At the ML-r2SCAN+rVV10 with HSE06 band edges level, a rubidium fluoride (100) [Fm-3m]/copper gallium diselenide (101) [I-42d] junction shows a ΔEv (RbF relative to CuGaSe2) of -2.77 eV. According to ML-r2SCAN+rVV10, nickel(111) on a palladium silicide (11−21) (Fe2P structure) substrate (remark: this method failed a lab check) has a work of interfacial separation per unit area of 3.62 J m⁻².